| Formula | Symmetry | Theory | Remark | top zone-centre optical mode [cm^-1] |
|---|---|---|---|---|
| VCuF6 | R-3 | ML-r²SCAN+U | without LO-TO splitting | 619 |
| BiHfVO6 | P21/c | ML-DFT (r2SCAN) | without LO-TO splitting | 908 |
| C14H18O4 | Fmm2 | ML-r²SCAN+rVV10 | without LO-TO splitting | 3187 |
| AlWMoO6 | Pc | ML-r²SCAN+U | without LO-TO splitting | 843 |
| BiMg2SbO6 | Fm-3m | ML-DFT (r2SCAN) | without LO-TO splitting | 715 |
| Na3VOS3 | P21 | ML-DFT (r2SCAN) | without LO-TO splitting | 873 |
| Sc2Ni3MoRh4 | C2/m | ML-DFT (r2SCAN) | without LO-TO splitting | 292 |
| Zr3GeO8 | C2/m | ML-PBE0 | without LO-TO splitting | 797 |
| CaIn3Ni4Sn6Au2 | P-6m2 | ML-DFT (r2SCAN) | without LO-TO splitting | 221 |
| K2LiSb | Cmcm | ML-r²SCAN+rVV10 | without LO-TO splitting | 402 |
| Ag3PS4 | P-43n | ML-HSEsol | without LO-TO splitting | 536 |
| LaAc2NpO8 | P321 | ML-DFT (r2SCAN) | without LO-TO splitting | 659 |
| AgInSiSe4 | I-4 | ML-DFT (r2SCAN) | without LO-TO splitting | 418 |
| SiSeF8 | P1 | ML-r²SCAN+rVV10 | without LO-TO splitting | 862 |
| In6GaAsO12 | Amm2 | ML-DFT (r2SCAN) | without LO-TO splitting | 697 |
| Li4GdMg3P7O24 | Fmm2 | ML-r²SCAN+U | without LO-TO splitting | 1246 |
| CsVWO6 | Ima2 | ML-DFT (r2SCAN) | without LO-TO splitting | 979 |
| C12H10CuN4O4 | P21/c | ML-DFT (r2SCAN) | without LO-TO splitting | 3456 |
| SrAl2S4 | Fd-3m | ML-DFT (r2SCAN) | without LO-TO splitting | 449 |
| FrSbO3 | C2/m | ML-PBE0 | without LO-TO splitting | 729 |
| Ag3CuF6 | P21/c | ML-DFT (r2SCAN) | without LO-TO splitting | 455 |
| Sc2Po2S7 | Fd-3m | ML-r²SCANh | without LO-TO splitting | 356 |
| LaZnGe2Te4 | P4/mmm | ML-DFT (r2SCAN) | without LO-TO splitting | 167 |
| In2MoS6 | P42/mnm | ML-DFT (r2SCAN) | without LO-TO splitting | 385 |
| CaMnF4 | C2/c | ML-r²SCAN+U | without LO-TO splitting | 450 |
| Ac2CrO6 | C2/c | ML-r²SCANh | without LO-TO splitting | 938 |
| Zn3CdTe3Se | Pmn21 | ML-DFT (r2SCAN) | without LO-TO splitting | 207 |
| CaSb2F12 | P-1 | ML-r²SCAN+rVV10 | without LO-TO splitting | 689 |
| C21H30AuF6Sb | R3 | ML-r²SCAN+rVV10 | without LO-TO splitting | 3170 |
| Sr10Cu2Pd3O15 | Immm | ML-DFT (r2SCAN) | without LO-TO splitting | 627 |
| UCuNiN4O14 | P-1 | ML-r²SCAN+U | without LO-TO splitting | 1473 |
| Ba3La2Cu2PtO10 | C2/m | ML-DFT (r2SCAN) | without LO-TO splitting | 631 |